# A fitted model's guesses for known or invented materials (not first-principles results)

Sc₃CoC₄/Si (111) metal-semiconductor junction by ML-r2SCAN with HSE06 band edges (remark: this method failed a lab check) -> electron barrier 0.37 eV
Hf₂Si/O-terminated diamond (111) metal-semiconductor junction by ML-r2SCAN with HSE06 band edges (remark: this method failed a lab check) -> electron barrier 3.10 eV
ZrSi/diamond (110) metal-semiconductor junction by ML-r2SCAN with HSE06 band edges (remark: this method failed a lab check) -> electron barrier 4.28 eV
AuSb₂/α-Ga₂O₃ (11-20) metal-semiconductor junction by ML-r2SCAN with HSE06 band edges (remark: this method failed a lab check) -> electron barrier 0.97 eV
ScIn₃/AlGaN₂ (10-10) metal-semiconductor junction by ML-r2SCAN with HSE06 band edges (remark: this method failed a lab check) -> electron barrier 1.44 eV
Zr₂Rh/InAlP₂ (001) metal-semiconductor junction by ML-r2SCAN with HSE06 band edges (remark: this method failed a lab check) -> electron barrier 0.93 eV
YPb₂/Si (110) metal-semiconductor junction, with segregated Y by ML-r2SCAN with HSE06 band edges (remark: this method failed a lab check) -> electron barrier 0.48 eV
HfRu/AlGaSb₂ (001) metal-semiconductor junction by ML-r2SCAN with HSE06 band edges (remark: this method failed a lab check) -> electron barrier 0.51 eV